- ZrGeSi (#63): ML-r2SCAN shear elastic modulus 90 GPa
- K<sub>2</sub>Se (111) (Fm-3m)/La<sub>3</sub>TaO<sub>7</sub> (100) (Cmcm) interface, coincidence cell 2: ML-r2SCAN+rVV10 (remark: this method failed a lab check) work of interfacial separation 1.06 J/m^2